Estimates from a network trained on simulations for possibly hypothetical materials (not simulated directly)

With ML-HSE06 hybrid DFT, we obtain for Cd2Hg2GeS6 in P-1 a high-frequency dielectric constant of 5.79.
With ML-r2SCAN meta-GGA, we obtain for Cu3Ta2O8 in Cmce a high-frequency dielectric constant of 4.91.
With ML-r2SCAN and HSE06, we obtain for cesium lutetium fluoride (CsLuF4) in Pmma a high-frequency dielectric constant of 2.15.
With ML-r2SCAN meta-GGA, we obtain for SnLi8GeTeO10 in P6_3cm a high-frequency dielectric constant of 3.22.
With ML-HSE06 hybrid DFT, we obtain for calcium zinc oxide (Ca2ZnO3) in P-3m1 a high-frequency dielectric constant of 3.71.
Calculations on NaBiTe2 in P2/c with ML-r2SCAN and r2SCAN+rVV10 yield a high-frequency dielectric constant of 13.6.
With ML-r2SCAN meta-GGA, we obtain for Sr3EuCd4Te8O24 in C2/c an ε∞ (r2SCAN) of 4.46.
Calculations on TlAl6SO12F3 in P1 with ML-HSE06 hybrid DFT yield a high-frequency dielectric constant of 2.93.
With ML-HSE06 hybrid DFT, we obtain for BaFe2S3 in P21/c a high-frequency dielectric constant of 6.77.
With ML-r2SCANh, we obtain for AlFeCuMoO6 in C2 a high-frequency dielectric constant of 6.02.
Calculations on BaMg2Sn2O7 in I4/mmm with ML-r2SCAN meta-GGA yield a high-frequency dielectric constant of 3.80.
Calculations on lead iodide (Pb3I4) in P4_2/mbc with ML-r2SCAN meta-GGA yield an ε∞ (r2SCAN) of 6.99.
With ML-r2SCAN meta-GGA, we obtain for barium mercury zinc sulfide (BaHg2Zn2S5) in P222_1 an ε∞ (r2SCAN) of 6.45.
With ML-r2SCAN and HSE06, we obtain for SrGe2O6 in P6_3/mcm a high-frequency dielectric constant of 3.15.
Calculations on Bi11SbF36 in C2 with ML-HSE06 hybrid DFT yield a high-frequency dielectric constant of 3.14.
With ML-PBEsol+U, we obtain for Cd3ClF5 in P2/m a high-frequency dielectric constant of 2.99.